Estimates, from a fitted model

Columns: ML-estimated bandgap [electron volts]; ML-estimated melting temperature T_m [kelvin]; ML-estimated high-frequency dielectric constant; ML-estimated Debye temperature [K]
TiSe0.7S1.3: 0.42 1362 15.2 280
Li2Ga2GeTe6: 1.08 864 8.0 180
P0.7As0.3: 0.18 925 11.5 270
Ga0.81Sb1.19S0.3: 0.62 879 13.5 230
Rb2Cd4Cu4S9: 1.54 1099 6.2 230
CoB2Cl8: 3.93 434 3.03 210
RbTaSe2O7: 4.50 1145 3.48 260
LiSrP: 2.10 1585 7.2 380
K2CoO2 (Immm, no. 71): 2.39 1138 2.95 270
P21/m Ca2SiSe2S2: 3.17 1384 4.93 280
Be0.98Zn0.02O: 9.85 2330 2.89 1200
Bi0.9Nd0.1SeBr: 1.40 838 9.2 140
Sb2Se1.63O1.37: 1.39 862 12.2 210
Er2CuSbS5: 1.64 1355 8.5 270
Rb4In4Si19: 1.08 1051 12.2 340
As0.2P0.8: 0.28 891 11.1 290
Ba2ZrCu2Se5: 1.13 1517 7.9 220
Eu3In1.7Al0.3P4: 0.51 1548 11.0 260
Sr6NiWGe2O14: 3.60 1861 3.54 400
YHo3Ag2GeS9: 2.28 1448 6.5 270
TcSm2.4Nd0.6O8: 2.24 1887 4.68 380
TaCu2.25Ag0.75Se4: 2.29 1221 6.0 190
AgSbI4 (Fd-3m, no. 227): 1.89 573 7.7 110
KReAsO5: 1.68 1075 4.00 280